Estimated by a model fitted to DFT

With ML-predicted r2SCAN+rVV10, we obtain for the Hf(0001)/Si-terminated V₃Si(111) (A15 type) interface (remark: this method has passed no lab check, and failed one on pairs that react) an ideal work of separation of 4.02 J/m^2. Calculations on the CsCl-type PrCd(111)/rhombohedral In₆WO₁₂(0001) interface with ML-predicted r2SCAN+rVV10 (remark: this method failed a lab check: work of separation) yield an ideal work of separation of 2.29 J/m^2.